Estimates, from a fitted model

Each compound, then its ML-estimated volume per atom [Å³]
CdC4O6F4H4: 11.28
Rb(OsTe)2: 26.1
Ce2CuP12 (space group P4/nbm): 19.89
Cs5Mo21O23: 16.01
BaLaS3: 27.9
Ba2CrIrO6: 13.37
Tb2Al3B11: 9.97
Cs9AlCo3C18N19: 20.9
Li2SbSn2I3: 31.4
Li5Pd4B4: 12.28
Na3Si5Cs9: 44.3
Nd1.8In4.2P: 24.6
BaNiAlF7: 12.68
Ag2Te3W3O16: 14.05
Li5BiS3I2: 23.3
K6Mg3Te5I2Br18: 34.6
DyAl3Sr2O8: 14.33
Rb2LiCrC6O6: 15.39
La2Te2O7: 15.83
SmCsTeAg6O6: 17.51
ZrH6C6S2N4: 13.15
ErNb2Ge2: 18.68
NaSbC4NF9: 14.27
K3Ti2Cl8 (space group No. 152): 26.7